A fitted model's guesses (not first-principles results).

CdLi2S4Si (space group I-4, no. 82); ML-r2SCAN; mean linear thermal expansion at 300 K 10 ppm/K
O4PrSiTeY (space group Pbcm, no. 57); ML-r²SCAN+U; mean electron effective mass 1.6 electron masses
Bi4MgSe7 (space group P-3m1); ML-r²SCAN and r²SCAN+rVV10; static dielectric constant 48
InGaAs (56.25% In)–In0.6875Al0.3125As0.6875P0.3125 heterointerface grown on InP(001); ML-HSE06 + SOC (remark: this method failed a lab check); hole barrier from the first layer into the second 0.3 eV